Estimates for ideal, clean interfaces

| Formula | Functional | Remark | Work of separation [J/m²] |
|---|---|---|---|
| AuI (001) [P4_2/ncm]/Se (10-10) [P3_121] interface | surrogate r2SCAN+rVV10 | - | 0.2 |
| NiB (110) [Cmcm]/TiSi2 (021) [Cmcm] interface | surrogate r2SCAN+rVV10 | - | 3.3 |
| Pd (111) on Pd2Si (11−21) | surrogate r2SCAN+rVV10 | this method has passed no lab check, and failed one on pairs that react | 3.8 |
| CoO (100) [Fm-3m]/Cu2HgSiTe4 (001) [I-42m] interface | surrogate r2SCAN+rVV10 | - | 0.9 |
| Fm-3m Pd(111) on Pnma IrSi(011) | surrogate r2SCAN+rVV10 | - | 3.7 |
| NiAl (110) [Pm-3m]/GaGeTe (0001) [R-3m] interface | surrogate r2SCAN+rVV10 | this method failed a lab check: work of separation | 0.4 |
| TaSe3 (001) [P2_1/m]/La2O3 (0001) [P-3m1] interface | surrogate r2SCAN+rVV10 | this method failed a lab check: work of separation | 0.5 |
| W (110) [Pm-3n]/ScPt3 (110) [Pm-3m] interface | surrogate r2SCAN+rVV10 | - | 5.6 |